Estimates, from a fitted model

# ML-estimated thermal conductivity [W/(m K)]; ML-estimated formation energy [eV atom⁻¹]
SbClOF10: 1.0 -1.56
Dy2Cu16Ge2S15: 0.77 -0.60
InGeSe3: 1.5 -0.50
TiFe0.665Pd0.35Co0.15Sb: 6.8 -0.57
NiSiAs: 17 -0.31
PrPdSb: 2.4 -1.18
Pd0.81Au0.19Te2: 13 -0.27
Ca2Sr8Ta4I2O19: 1.4 -3.20
cubic SmNiAs (space group F-43m, No. 216): 6.4 -1.11
palladium monochloride: 5.7 -0.47
KY0.81Rh0.19F4: 1.6 -3.65
FeGe2OS6Sr2: 1.1 -1.38
Eu3NbO7: 1.5 -3.36
orthorhombic Na0.1Li0.9InSe2 (space group Pna21, No. 33): 2.9 -0.98
Si3P3Au2: 9 -0.21
KCaF3 (space group Pm-3m): 4.4 -3.73
Ba2Ge0.13Si0.87: 0.58 -0.41
BiBr6IRb2: 0.27 -1.15
NbSiRu (space group F-43m): 6.2 -0.69
Mn3Sn2Se6: 1.5 -0.63
Zn0.94Be0.06Se (space group F-43m): 7.0 -0.86
HfNiPt: 9 -0.84
Yb1.3Fe0.7Se3: 1.5 -1.37
LiY0.72Lu0.28F4: 4.3 -4.05